ML estimates for possibly hypothetical materials (not calculations)

Crystal  Space group  Functional  Imaginary part of the interband dielectric function at 5 eV
hexagonal Nb₄AlC₂As  #187  ML-DFT (r2SCAN)  11
hexagonal Ca₆Y₂Sc₃SnSe₁₂  #187  ML-DFT (r2SCAN)  8.3
Al5Cu  Cmmm  ML-DFT (r2SCAN)  2.6
tetragonal HfMoSn  #107  ML-DFT (r2SCAN)  14
rhombohedral SrPd₂MgSb₄  #166  ML-DFT (r2SCAN)  7.2
Co4Al5Si  C2/m  ML-DFT (r2SCAN)  11
monoclinic PdCu₅Ta₄  #12  ML-DFT (r2SCAN)  10
cubic CaYAu₄  #216  ML-DFT (r2SCAN)  5.8